# Learned estimates of DFT results for materials that may not exist

Si1−xGex (x = 0.03125)–Si1−xGex (x = 0.125) heterointerface, coherently strained to (001)-oriented Si0.25Ge0.75 / ML-HSE06 with spin–orbit coupling (remark: this method failed a lab check) / hole barrier from the first layer into the second -0.05 eV
Si0.75Ge0.15625Sn0.09375–Si heterointerface, coherently strained to (001)-oriented Si0.375Ge0.625 / ML-HSE06 with spin–orbit coupling (remark: this method failed a lab check) / hole barrier from the first layer into the second 0.21 eV
AlP–Al0.4375Ga0.5625As0.9375Sb0.0625 heterointerface, coherently strained to (001)-oriented Si0.5Ge0.5 / ML-HSE06 with spin–orbit coupling (remark: this method failed a lab check) / hole barrier from the first layer into the second -0.97 eV
In0.4375Ga0.5625As/In0.75Al0.25As on GaSb(001) / ML-HSE06 with spin–orbit coupling (remark: this method failed a lab check) / hole barrier from the first layer into the second 0.24 eV
In0.1875Al0.8125As0.625Sb0.375–HgxZn1−xSe (x = 0.3125) heterointerface, coherently strained to (001)-oriented GaAs / ML-HSE06 with spin–orbit coupling (remark: this method failed a lab check) / hole barrier from the first layer into the second 0.85 eV
In0.125Al0.5Ga0.375As–AlAs1−xSbx (x = 0.5) heterointerface, coherently strained to (001)-oriented InP / ML-HSE06 with spin–orbit coupling (remark: this method failed a lab check) / hole barrier from the first layer into the second -0.10 eV
ZnS0.0625Se0.8125Te0.125–MgS1−xSex (x = 0.5625) heterointerface, coherently strained to (001)-oriented GaAs / ML-HSE06 with spin–orbit coupling (remark: this method failed a lab check) / hole barrier from the first layer into the second 1.27 eV
Al0.125Ga0.875As0.8125P0.1875–InxGa1−xP (x = 0.25) heterointerface, coherently strained to (001)-oriented GaAs / ML-HSE06 with spin–orbit coupling (remark: this method failed a lab check) / hole barrier from the first layer into the second 0.26 eV
Si0.40625Ge0.5Sn0.09375–Si heterointerface, coherently strained to (001)-oriented Si0.53125Ge0.46875 / ML-HSE06 with spin–orbit coupling (remark: this method failed a lab check) / hole barrier from the first layer into the second 0.62 eV
In0.625Ga0.375As0.8125P0.1875–GaAs1−xSbx (x = 0.9375) heterointerface, coherently strained to (001)-oriented InP / ML-HSE06 with spin–orbit coupling (remark: this method failed a lab check) / hole barrier from the first layer into the second -0.84 eV
GaAs1−xSbx (x = 0.0625)–Si1−xSnx (x = 0.03125) heterointerface, coherently strained to (001)-oriented Si / ML-HSE06 with spin–orbit coupling (remark: this method failed a lab check) / hole barrier from the first layer into the second 0.51 eV
AlSb–In0.375Al0.625As0.375Sb0.625 heterointerface, coherently strained to (001)-oriented GaSb / ML-HSE06 with spin–orbit coupling (remark: this method failed a lab check) / hole barrier from the first layer into the second 0.02 eV